At the ML-DFT-r2SCAN level, amorphous Si72P16Al12 oxide (remark: a learned potential made the glass) shows a static dielectric constant of 4.06. At the ML-DFT-r2SCAN level, amorphous magnesium-tin-germanium-arsenic (11 at.% Mg, 7 at.% Sn, 24 at.% Ge and 58 at.% As) (remark: a learned potential made the glass) shows a static dielectric constant of 19.1.